Machine-learning estimates, not calculations

We ran surrogate r²SCAN+rVV10 on P63/m Nb3Te4(10-10) on Pm-3m Sr3BiN(100) (remark: this method failed a lab check: work of separation) and found that its work of separation is 1.5 J/m².

We ran surrogate r²SCAN+rVV10 on P63/mmc Co(10-10) on Pmmn Ag3Sn(001) and found that its work of separation is 2.5 J/m².